Every entry in this file is a machine-learned estimate of what the listed functional would return, not a calculated or measured result. Some random noise has been added.

In this work, the pairing energy (> 0 is attractive) for neutral pair from neutral constituents for a nearest-neighbor Sc$_{\mathrm{i}}$–H$_{\mathrm{Si}}$ pair in elemental silicon (Si) at the ML-estimated hybrid DFT (HSE06) level is 3.1 eV.
Method: ML-estimated hybrid DFT (HSE06); property: cumulative binding energy; structure: a vacant site bordered by one Sb and one Si in substitutional positions in diamond-cubic Ge (Fd-3m, no. 227) (remark: all defects neutral); value: about 1.4 eV.
Entry for the Ga_Ge–Pd_Ge complex in Ge: ML-estimated hybrid DFT (HSE06) binding energy of the complex (neutral pair from neutral constituents, > 0 is attractive) = 0.03 eV.
For a system consisting of a single chlorine interstitial trapped by a complex of one vacancy and one Sb on adjoining lattice sites in diamond cubic Si (#227), the ML-estimated hybrid DFT (HSE06) capture energy (drop in energy on adding one neutral interstitial to the neutral cluster) is 3.3 eV.
Within ML-estimated hybrid DFT (HSE06), the complex binding energy (positive = bound) for neutral defects for the Co_{i}–V_{Si} center in zinc-blende Si0.5Ge0.5 (an ordered alloy) comes to 3.1 eV.
Using ML-estimated hybrid DFT (HSE06), we find that the pairing energy (energy cost of separating the pair) for neutral pair from neutral constituents for a Sb substitutional paired with a vanadium interstitial defect in diamond-cubic germanium (Fd-3m, no. 227) is 0.03 eV.
Checked the ML-estimated hybrid DFT (HSE06) binding energy (positive if they attract) (between neutral defects) for the Co_Ge–Sc_i complex in zinc-blende SiGe (F-43m, an ordered alloy) and got 1.9 eV.
System: B on Ge's site next to vanadium on Si's site in zinc-blende SiGe (F-43m, an ordered alloy); functional: ML-estimated hybrid DFT (HSE06); binding energy (positive if they attract) (between neutral defects): 1.5 eV.
The ML-estimated hybrid DFT (HSE06) prediction for the total binding energy (energy released on assembling the neutral cluster from isolated neutral defects) of a vacancy whose nearest neighbours include two Bi and one S in diamond cubic silicon (Fd-3m, no. 227) is 5.9 eV.
For W on Ge's site next to interstitial Cr in diamond-cubic Ge (Fd-3m), ML-estimated hybrid DFT (HSE06) gives the complex binding energy for neutral pair from neutral constituents (energy cost of separating the pair) as about 2.76 eV.
Next is the B-Co pair (BSi–CoGe) in zinc-blende Si0.5Ge0.5 (an ordered alloy), where ML-estimated hybrid DFT (HSE06) puts the binding energy (positive if they attract) (between neutral defects) at -0.1 eV.
